# Machine-learning estimates for possibly hypothetical materials (not simulated directly)

When Rb$_2$Se$_3$ in Cmc2$_1$, orthorhombic (calculated at 300 K) is calculated with ML-r2SCAN+rVV10, the wave-like tunneling share of κ$_L$ in percent is 14.0.